Estimates, from a fitted model

For each compound: ML-estimated modulus of elasticity [GPa]; ML-estimated bulk modulus [GPa]; ML-estimated thermal expansion coefficient [10⁻⁶/K]
Y0.9Dy0.1B5.7: 200 166 6.0
V2Li5Na15N10: 70 52 24.6
Co3Ge: 180 192 13.4
Ti0.83W0.17C: 500 264 7.6
Mg1.3Cu0.7SiO4: 170 124 7.4
R-3m Ta0.54Fe0.1147Ga0.2553Al0.09: 250 200 8.7
Yb1.1Sc0.9Si2O7: 200 157 4.0
Co1.8Nb11.2: 160 191 7.9
EuSb2AsO8: 110 80 7.0
AgAlGeS4: 53 41.9 8.1
FeSc: 110 100 12.9
S3Sn: 46 28.4 13.6
SiFe2B2: 320 200 10.5
Ga6Nb7: 240 167 9.1
Cu2Ga0.12Si0.88Se3: 61 56 9.8
Ni16P7Au6: 140 172 13.0